Machine-learning estimates, not calculations

Within surrogate r2SCAN+rVV10, P42/mnm IrO2(100) on Pm-3m KZnF3(100) (remark: this method failed a lab check: work of separation) is found to have an ideal work of separation (W<sub>sep</sub>) of 1.13 J/m2.

Within surrogate r2SCAN+rVV10, F-43m AlSb(110) on Fm-3m BaF2(110) is found to have an ideal work of separation (W<sub>sep</sub>) of 0.95 J/m2.

Within surrogate r2SCAN+rVV10, rhombohedral RbLaS2(10-11) grown on tetragonal TmOI(001) is found to have an ideal work of separation (W<sub>sep</sub>) of 0.17 J/m2.

Within surrogate r2SCAN+rVV10, PdSi(101) [Pnma] on top of Ni<sub>3</sub>Sn<sub>4</sub>(100) [C2/m] is found to have an ideal work of separation (W<sub>sep</sub>) of 2.85 J/m2.